crystal & symmetry & functional & plasma frequency [eV] \\
\hline
Ga2 In2 Mn1 Ni1 Ru2 & P$\bar{4}$m2, no. 115 & ML-r2SCAN meta-GGA & 3.73 \\
ordered Al$_{2.25}$In$_{0.75}$BiPt & P$\bar{1}$, no. 2 & ML-r2SCAN meta-GGA & 3.71 \\
La-Hf-Pd-Zn compound LaHfPd$_{2}$Zn & I$\bar{4}$m2, no. 119 & ML-r2SCAN meta-GGA & 3.65 \\
Ge3 S1 Y5 & P4/mmm, no. 123 & ML-r2SCAN meta-GGA & 2.06 \\
Fe1 Ir3 Si2 Zr1 & P$\bar{6}$m2, no. 187 & ML-r2SCAN meta-GGA & 2.68 \\
Mn4 Sb3 Te1 & P$\bar{6}$m2, no. 187 & ML-r2SCAN meta-GGA & 3.19 \\
Ag1 La4 Mn1 Rh1 Te7 & P2/m, no. 10 & ML-r²SCAN+rVV10 & 1.47 \\
La6Ge2Sb3Te & C2/m & ML-r²SCAN+rVV10 & 2.21 \\
Sr9Al4V12Ga8 & Cm & ML-r2SCAN meta-GGA & 1.25 \\
plutonium antimonide (PuSb$_{3}$) & C2/m, no. 12 & ML-r2SCAN meta-GGA & 2.19 \\
BaInSi & P63/mmc & ML-r2SCAN meta-GGA & 3.10 \\
Sc-Co-In compound Sc$_{12}$Co$_{5}$In & Immm, no. 71 & ML-r2SCAN meta-GGA & 1.38 \\